Surrogate-model predictions

Crystal, Method, Remark, Result
Ba(110) on BeAl2O4(100) (olivine structure), ML-estimated r²SCAN+rVV10, this method failed a lab check: a work of adhesion's change between two substrates, work of separation (WoS) 2.03 J/m2
cubic ZrMo2(111) on a tetragonal RuO2(110) substrate, ML-estimated r²SCAN+rVV10, -, work of interfacial separation 4.91 J/m2
tetragonal Zr3Te(101) on a cubic NiAl(110) substrate, ML-estimated r²SCAN+rVV10, -, work of interfacial separation 2.4 J/m2
orthorhombic HfSi(001) on a tetragonal TaNi2(110) substrate, ML-estimated r²SCAN+rVV10, -, work of interfacial separation 3.7 J/m2
Im-3m W(100) on P-3m1 MgBe2N2(10-11), ML-estimated r²SCAN+rVV10, this method failed a lab check: work of separation, work of interfacial separation 1.74 J/m2
Pm-3m ZrRh3(110) on P63mc AlN(11-20), ML-estimated r²SCAN+rVV10, this method failed a lab check: work of separation, work of interfacial separation 2.49 J/m2
cubic LuNiSb(100) on a cubic BP(100) substrate, ML-estimated r²SCAN+rVV10, -, work of interfacial separation 2.74 J/m2
Fm-3m Ir(110) on Ibam Ti6Ge5(010), ML-estimated r²SCAN+rVV10, -, work of interfacial separation 5.7 J/m2